To the reader: each result here is what a machine-learned model estimates the named functional would give, not a calculation or measurement. Some random noise has been added.

Within the surrogate DFT-r2SCAN approximation, the minimum segregation energy (interface minus semiconductor interior, at the most favourable site) for the Cr interstitial at the interface of Si(110) with an overlayer of YCu5 (remark: an idealized interface) takes the value -1.4 eV.
For an interface between Au2Ga (relaxed from COD 1510410) and Si(110) containing a single C interstitial (remark: an idealized interface), surrogate DFT-r2SCAN gives the dopant segregation energy (positive if the dopant prefers the semiconductor interior to every interface site) as -1.0 eV.
The segregation energy per atom (most stable interface position minus a position inside the semiconductor) for the Pd interstitial at the interface that Ge(001) forms with NiGa (remark: an idealized interface), according to surrogate DFT-r2SCAN, is -1.49 eV.
In the case of an interstitial Ni atom at an interface site in the Cr/Ge(001) stack (remark: an idealized interface), the bulk-to-interface segregation energy from surrogate DFT-r2SCAN is -2.06 eV.
Result for a single As atom replacing Si at the interface of Si(110) with an overlayer of CuS2 (relaxed from COD 9000742) (remark: an idealized interface), surrogate DFT-r2SCAN level, best-site segregation energy: -0.95 eV.
System: the Be_Si substitutional defect at the interface between HfO2 and Si(001) (remark: an idealized interface; a learned potential made the glass); functional: surrogate DFT-r2SCAN; energy of segregation (dopant at the optimal interface site minus dopant in the semiconductor): about -0.4 eV.
